Predictions of a model fitted to DFT for possibly hypothetical materials (not simulated directly):

Task: estimate the ML-r2SCAN result for NbO$_{6}$Sr$_{2}$Tb in I4/m.
Answer: electron mass (in the ab plane) 1.00 m_e

Task: estimate the ML-r2SCAN+U result for FrMgF3 in R-3m.
Answer: electron mass (in the ab plane) 0.41 m_e

Task: estimate the ML-r2SCAN+rVV10 result for Ca3Te2S in P-3m1.
Answer: electron mass (in the ab plane) 0.38 m_e

Q: What does ML-r2SCAN+rVV10 give for Rb2CaSnS4 in I-42m?
A: The electron mass (in the ab plane) is 0.53 m_e.

Q: What does ML-r2SCAN give for Ca$_{2}$K$_{2}$O$_{7}$Si$_{2}$ in P-31m?
A: The electron mass (in the ab plane) is 0.48 m_e.

Task: estimate the ML-r2SCAN result for LiRhS2 in R-3m.
Answer: electron mass (in the ab plane) 0.49 m_e

Q: What does ML-r2SCAN+rVV10 give for K$_{5}$LiSb$_{2}$ in R-3m?
A: The electron mass (in the ab plane) is 0.217 m_e.

Task: estimate the ML-r2SCAN result for FNdSe in R-3c.
Answer: electron mass (in the ab plane) 0.56 m_e

Q: What does ML-r2SCAN+rVV10 give for GdO$_{6}$Tl$_{9}$ in I4/m?
A: The electron mass (in the ab plane) is 0.34 m_e.

Task: estimate the ML-r2SCAN+rVV10 result for K2CaCdSb2 in P-4m2.
Answer: electron mass (in the ab plane) 0.147 m_e

Q: What does ML-r2SCAN give for Cl$_{3}$H$_{6}$O$_{6}$Rb$_{3}$Se in R-3c?
A: The electron mass (in the ab plane) is 1.22 m_e.

Task: estimate the ML-r2SCAN+rVV10 result for BaSe$_{2}$ (barium diselenide) in I4/mcm.
Answer: electron mass (in the ab plane) 0.42 m_e

Q: What does ML-r2SCAN+rVV10 give for FrCdCl3 in P6122?
A: The electron mass (in the ab plane) is 0.40 m_e.

Q: What does ML-r2SCAN+rVV10 give for ClI$_{5}$NbRb$_{2}$ in I4mm?
A: The electron mass (in the ab plane) is 1.56 m_e.

Q: What does ML-r2SCAN give for AgBiS$_{2}$ (silver bismuth sulfide) in R-3m?
A: The electron mass (in the ab plane) is 0.196 m_e.

Task: estimate the ML-r2SCAN+U+rVV10 result for Br$_{6}$CaMnPb in P-31c.
Answer: electron mass (in the ab plane) 1.62 m_e

Q: What does ML-r2SCAN+rVV10 give for BiLiSe$_{2}$ in R-3m?
A: The electron mass (in the ab plane) is 0.172 m_e.

Q: What does ML-r2SCAN give for RbNi2Se3 in R-3m?
A: The electron mass (in the ab plane) is 0.33 m_e.

Q: What does ML-r2SCAN give for Cd$_{2}$F$_{9}$HgLi$_{3}$ in P-3m1?
A: The electron mass (in the ab plane) is 0.61 m_e.

Task: estimate the ML-r2SCAN result for B$_{2}$CaN$_{4}$Sr$_{2}$ in R-3m.
Answer: electron mass (in the ab plane) 0.49 m_e

Q: What does ML-r2SCAN give for Br$_{2}$F$_{4}$Ra$_{3}$ in I4/mmm?
A: The electron mass (in the ab plane) is 0.40 m_e.

Task: estimate the ML-r2SCAN result for Ac2O3 in P-3m1.
Answer: electron mass (in the ab plane) 0.41 m_e

Q: What does ML-r2SCAN+U give for CeLi$_{2}$MnO$_{4}$ in I-4m2?
A: The electron mass (in the ab plane) is 19.9 m_e.

Task: estimate the ML-r2SCAN result for Ca$_{2}$MgO$_{3}$ in P-3m1.
Answer: electron mass (in the ab plane) 0.64 m_e